a-Fe0.65B0.25Nb0.1 was studied in ML-DFT-r2SCAN (remark: a learned potential made the glass), where its mean coordination equals 12.0. non-crystalline Ge0.42In0.22Sb0.19As0.17 was studied in ML-r2SCAN+rVV10 (remark: a learned potential made the glass), where its mean coordination equals 4.2. non-crystalline Hf0.97H0.03 (2.286 g/cc) was studied in ML-r2SCAN+rVV10 (remark: a learned potential made the glass; the potential biases the coordination), where its mean coordination equals 8.6. Within ML-r2SCAN+rVV10, amorphous Ge48Ag46As6 (remark: a learned potential made the glass) is found to have a mean coordination of 7.6. a-Mg0.65B0.35 (1.885 g/cc) was studied in ML-r2SCAN+rVV10 (remark: a learned potential made the glass; the potential biases the coordination), where its mean coordination equals 7.8. non-crystalline Se0.43Te0.39Sn0.18 was studied in ML-r2SCAN+rVV10 (remark: a learned potential made the glass), where its mean coordination equals 2.6. non-crystalline Se0.66Ge0.19Te0.15 was studied in ML-r2SCAN+rVV10 (remark: a learned potential made the glass), where its mean coordination equals 2.4. non-crystalline S0.4Ga0.31Te0.29 was studied in ML-r2SCAN+rVV10 (remark: a learned potential made the glass), where its mean coordination equals 3.0. non-crystalline As0.58Te0.25Ge0.17 was studied in ML-r2SCAN+rVV10 (remark: a learned potential made the glass), where its mean coordination equals 2.9. non-crystalline Bi0.43Te0.31Se0.26 was studied in ML-r2SCAN+rVV10 (remark: a learned potential made the glass), where its mean coordination equals 3.4. amorphous Fe68B20Ge7Al5 was studied in ML-DFT-r2SCAN (remark: a learned potential made the glass), where its mean coordination equals 12.0. Within ML-r2SCAN+rVV10, non-crystalline SiNH (atomic ratio Si:N:H = 40:38:22, 2.864 g/cc) (remark: a learned potential made the glass; the potential biases the coordination) is found to have a mean coordination of 3.6. non-crystalline C0.64Mg0.36 (2.772 g/cc) was studied in ML-r2SCAN+rVV10 (remark: a learned potential made the glass; the potential biases the coordination), where its mean coordination equals 4.6. Within ML-DFT-r2SCAN, a-Zr0.73Hf0.23La0.04 (remark: a learned potential made the glass) is found to have a mean coordination of 12.2. Within ML-DFT-r2SCAN, a-Fe0.63Zr0.25B0.12 (remark: a learned potential made the glass) is found to have a mean coordination of 12.0. Within ML-DFT-r2SCAN, non-crystalline Ti0.63Mo0.17B0.15S0.05 (remark: a learned potential made the glass) is found to have a mean coordination of 11.8.